| Formula | Space group | Theory | Interband ε2 (3 eV) |
|---|---|---|---|
| Pd3MnTi4 | Pmm2 | ML-r2SCAN meta-GGA | 16 |
| LaSb11Cu | C2/m | ML-r2SCAN meta-GGA | 15 |
| Ga2IrMgBa2 | P-6m2 | ML-r2SCAN+rVV10 | 9 |
| Pt2Ru6Co6Zn12Ca3 | Cm | ML-r2SCAN meta-GGA | 14 |